Output of a DFT surrogate for real and hypothetical materials.

Within ML-RPBE, the (10-10) face of Al3RuMn (space group P3m1) is found to have a ΔE_OOH* (RPBE) of 2.49 eV.